Rough figures, taken from calculations and perturbed at random.

Entry for S in place of P at the interface of In0.5Al0.5P on In0.5Ga0.5P(001) (1.55×10¹⁴ per cm²): approximate hybrid DFT (HSE06) energy relative to the main interface site (in place of P, in the second atomic layer of In0.5Al0.5P) = about -0.03 eV.
The table lists the approximate DFT (r2SCAN) energy relative to the main interface site (in place of Si, in the interior of Si) for a substitutional Mg impurity (Ge or Si site) at the Si0.5Ge0.5-on-Si(111) interface (areal density 1.95 × 10¹⁴ cm⁻²) (remark: the alloy is an ordered stand-in) as 0.49 eV.
Our approximate hybrid DFT (HSE06) estimate of the energy relative to the main interface site (in place of Ga, in the first atomic layer of In0.5Ga0.5P) for Ga- or In-site Mg at the In0.5Ga0.5P-on-GaAs(001) interface (areal density 1.56 × 10¹⁴ cm⁻²) is 0.01 eV.
The approximate DFT (r2SCAN) energy relative to the main interface site (in place of Al, in the first atomic layer of Al0.5Ga0.5As) for Fe in place of Al or Ga at the interface of Al0.5Ga0.5As on GaAs(001) (1.56×10¹⁴ per cm²) is about 0.05 eV.
With exchange and correlation described by approximate hybrid DFT (HSE06), the energy relative to the main interface site (in place of As, in the interior of GaAs) for substitutional Te on the As site at the Al0.25Ga0.75As/GaAs(001) interface (areal density 1.56 × 10¹⁴ cm⁻²) is 0.03 eV.
Evaluating the energy relative to the main interface site (in place of Si, in the sixth atomic layer of Si) for a substitutional Tl impurity (Ge or Si site) at the Si0.5Ge0.5-on-Si(111) interface (areal density 1.95 × 10¹⁴ cm⁻²) (remark: the alloy is an ordered stand-in) with approximate DFT (r2SCAN) gives 0.2 eV.
The energy relative to the main interface site (in place of Si, in the first atomic layer of Si) that approximate DFT (r2SCAN) assigns to a substitutional Al impurity (Ge or Si site) at the Si0.75Ge0.25-on-Si(110) interface (areal density 1.19 × 10¹⁴ cm⁻²) (remark: the alloy is an ordered stand-in) is about 0.1 eV.
Based on approximate DFT (r2SCAN), the energy relative to the main interface site (in place of Ga, in the third atomic layer of GaAs) for Al- or Ga-site B at the Al0.25Ga0.75As-on-GaAs(001) interface (areal density 1.56 × 10¹⁴ cm⁻²) is estimated at about 0.0 eV.
When Ga substituting for Ge or Si at the interface between Si0.5Ge0.5 and the Ge(001) substrate (areal density 1.55 × 10¹⁴ cm⁻²) (remark: the alloy is an ordered stand-in) is treated with approximate hybrid DFT (HSE06), the energy relative to the main interface site (in place of Ge, in the third atomic layer of Ge) is about 0.05 eV.
Here the energy relative to the main interface site (in place of As, in the third atomic layer of GaAs) for substitutional Te on the As site at the AlAs/GaAs(001) interface (areal density 1.56 × 10¹⁴ cm⁻²) is given by approximate hybrid DFT (HSE06) as 0.05 eV.
